We used a machine-learned model to estimate what the named method would give for every value below; these are not calculations or measurements. Some random noise has been added.

Surrogate r2SCAN+rVV10 predicts the relaxed work of adhesion for Ni(111) on Pt-ended delafossite-type PtCoO2(0001) with 2.1e14 atoms/cm² of Mg trapped beneath the film (remark: this method has passed no lab check, and failed one on pairs that react) to be 4.2 J/m².
In the surrogate HSE06 description of N at a site normally held by Si and substitutional Li on the Si site side by side in SiGe (F-43m) (remark: all defects neutral), the pair binding energy is 1.45 eV.
Modelling N substituting for Ge at the plane of contact between YC2 and Ge(111) (remark: an idealized interface) with surrogate r2SCAN, one finds that the segregation energy (energy change on moving the dopant from inside the semiconductor to its most stable interface site) is about -4.7 eV.
The interfacial work of separation obtained with surrogate r2SCAN for the Ni(111)/corundum-type Ga2O3(0001) junction incorporating 9.3 F atoms per square nanometre (remark: not checked against measurements) is about 0.28 J/m2.
For the defect binding energy (pair and separate parts all uncharged, positive means bound) for substitutional F on the C site and an extra Pt atom between lattice sites in adjacent positions in the SiC (P63mc) lattice, the surrogate HSE06 value is 4.7 eV.
The relaxed separation energy per unit area for a film of In(101) on FeB-type TiSi(210) with an amount of S equivalent to 0.73 ML at the interface (remark: not checked against measurements), according to surrogate r2SCAN, is 0.3 J/m2.
